Learned estimates of DFT results for materials that may not exist:

Compound; Symmetry; Case; Functional; Remark; Formation energy with Fermi level at valence band top (charge +2) [eV]
Cd2Si7O16; No. 117; oxygen self-interstitial, in the growth limit that most favours this defect; ML-r2SCAN with HSE06 band edges; further charges may be stable; 1.5